## amorphous P34In53Te13
ML-r2SCAN+rVV10 results
remark: a learned potential made the glass
per-atom formation energy: -0.24 eV/atom